ML-r2SCAN+rVV10 with HSE06 band edges gives SrMg2N2 (0001) grown on MgO (100), coincidence cell 2 a valence offset (film less substrate) of 2.60 eV.
ML-r²SCAN predicts that ScZrAg2 (P4mm) has an estimated band gap of 0.00 eV.
ML-r2SCAN+rVV10 with HSE06 band edges gives monolayer MoS2 on graphite (remark: this method failed a lab check) an electron barrier of 0.37 eV.
ML-HSE06 gives Cs2Li2InSb3As2 (C2/c, #15) an estimated band gap of 0.99 eV.
ML-r2SCAN with HSE06 band edges predicts that TaGe2 on 3C-SiC(001) (remark: this method failed a lab check) has an electron barrier of 0.49 eV.
ML-r2SCAN+rVV10 predicts that the (101) surface of Tl2LaYSe4 (P2/m) has an ionization potential of 4.79 eV.
ML-r2SCAN+rVV10 predicts that melt-quenched amorphous Si0.55Zn0.45O0.791N0.506 (remark: a learned potential made the glass) has a formation energy of -1.76 eV/atom.
ML-r²SCAN predicts that CsAs2Te4 (P-1, #2) has a static dielectric constant of 17.0.
ML-RPBE gives CdAl2Te4 (011) (Cccm, #66) an adsorption energy of CO by RPBE of -0.35 eV.
ML-r²SCAN predicts that Li2MgTl (Fm-3m, #225) has an estimated band gap of 0.00 eV.
ML-r2SCAN+rVV10 with HSE06 band edges predicts that R-3m MgAl2Se4(0001) on P4bm Ba2TiSi2O8(100) has a valence offset (film less substrate) of 2.83 eV.
ML-r²SCAN gives LaRu2P2 (C2/m) a resistivity at 300 K of 59 μΩ cm.
ML-r2SCAN+rVV10 gives a ScAl3C3 (10-14)/CuGaS2 (101) junction (remark: this method failed a lab check) a work of separation of 1.63 J/m².
ML-r2SCAN and HSE06 predicts that CaMn2As2 (P-3m1, #164) has a static dielectric constant of 13.7.
ML-r2SCAN+rVV10 predicts that the PdTe2–ML PdSe2 interface has a unrelaxed work of separation of 0.30 J/m².
ML-r²SCAN predicts that MgHfV2O8 (001) (Immm, #71) has an ionization potential of 8.01 eV.
an ML model of a dielectric-dependent hybrid with spin–orbit coupling predicts that the junction between KNb0.5Ta0.5O3 and NaTaO3, pseudomorphic on KTaO3(001) (remark: this method failed a lab check) has a hole barrier from the first layer into the second of 0.10 eV.
ML-r2SCAN+rVV10 predicts that melt-quenched amorphous Ag46Cr7Sb5S42 (remark: a learned potential made the glass) has a Young's modulus of 40.1 GPa.
ML-r²SCAN predicts that the Mo–Sc antisite pair in potassium scandium molybdate (P-3m1, #164) (charge: 0) has an energy to exchange two nearby atoms of 3.64 eV.
ML-RPBE gives Pd9Ga8Sb2 (001) (P-1, #2) an adsorption energy of H by RPBE of 0.23 eV.
ML-r²SCAN predicts that melt-quenched amorphous B0.91Hf0.09O1.432N0.075 (remark: a learned potential made the glass) has a static dielectric constant of 4.58.
ML-HSE06 gives AgAuS4 (110) (P2/c, #13) (from the bulk band edges) an ionization potential of 5.92 eV.
ML-r2SCAN+rVV10 with HSE06 band edges gives Pb3O4 (100) covered by Fe (110) (remark: this method failed a lab check) an electron barrier of 0.18 eV.
ML-r2SCAN+rVV10 gives Mg (0001) deposited on SiO2 (0001) (quartz type) (remark: this method failed a lab check) a work of separation of 0.19 J/m².